Surrogate-model predictions

the NbRu(111)/Li2PdO2(001) interface was studied in surrogate r2SCAN+rVV10 (remark: this method failed a lab check: work of separation), where its interfacial work of separation equals 2.3 J m⁻². the Ir(110)/V6Si5(010) interface was studied in surrogate r2SCAN+rVV10, where its interfacial work of separation equals 5.6 J m⁻². Within surrogate r2SCAN+rVV10, the GdAlO3(100)/rhombohedral Ga2O3(01-12) interface is found to have an interfacial work of separation of 1.8 J m⁻². Within surrogate r2SCAN+rVV10, the Rh(111)/Ti2GaN(0001) interface is found to have an interfacial work of separation of 6.3 J m⁻².